# Properties predicted by machine learning (not first-principles results)

CaZn3O4(105) (space group I4/mmm) by ML-DFT (r2SCAN) -> surface energy σ 0.80 J m⁻²
TlEu24Sb6Pt29(001) (space group C2/m) by ML-DFT (r2SCAN) -> surface energy σ 0.76 J m⁻²
WSb(10-11) (space group P-6m2) by ML-DFT (r2SCAN) -> surface energy σ 0.92 J m⁻²
Ni(InI4)I(511) (space group C2/c) by ML-r2SCAN+U -> surface energy σ 0.07 J m⁻²